Predictions of a model fitted to DFT for materials that may not exist (not calculations)

BaTa2O6 (C2221) was studied in ML-HSE06 (remark: without LO-TO splitting), where its ω_max(Γ) equals 936 cm^-1.
Within ML-r²SCAN+rVV10, CaMgNBr (R-3m) is found to have a hole effective mass mp* of 3.7 m_e.